About these data: all values are estimated by a machine-learned model of the named method and are neither calculated nor measured. Some random noise has been added.

Evaluating the pair binding energy for neutral defects (positive if bound) for interstitial Ag next to interstitial Zn in 2H-MoS2 (P63/mmc) with ML-predicted hybrid DFT (HSE06) gives 1.02 eV.
The ML-predicted hybrid DFT (HSE06) result for the binding energy (positive if they attract) (between neutral defects) of a vacancy of Ge next to Ni on Ge's site in zinc-blende SiGe (F-43m, an ordered alloy) is about -0.17 eV.
Within the ML-predicted hybrid DFT (HSE06) approximation, the binding energy (positive if they attract) (between neutral defects) for the La-vacancy pair (LaB–VN) in cubic BN (F-43m, No. 216) takes the value 5.91 eV.
The ML-predicted DFT (r2SCAN) work of adhesion (energy per area to part the interface into relaxed surfaces, leaving the impurity where the energy is lower) for the cobalt(0001)/fluorite-structured ceria(111) interface with C at a dose of 1.2e15 cm^-2 (remark: not checked against measurements) is 0.6 J m⁻².
Question: For one C atom in an interstitial position at the plane of contact between chromium (bcc) and silicon(001) (remark: an idealized interface), what is the segregation energy (minimum dopant energy over interface sites minus its energy within the semiconductor) in ML-predicted DFT (r2SCAN)? Answer: about -2.12 eV.
Property: E_bind (neutral defects, positive = bound); system: C on Si's site next to F on Si's site in zinc-blende SiGe (F-43m, an ordered alloy); ML-predicted hybrid DFT (HSE06) value: 0.1 eV.
Next is the vacancy-dopant cluster Be2N2V in diamond cubic Si (Fd-3m), where ML-predicted hybrid DFT (HSE06) puts the overall cluster binding energy (all species neutral, positive when more stable than the fully separated parts) at 7.8 eV.
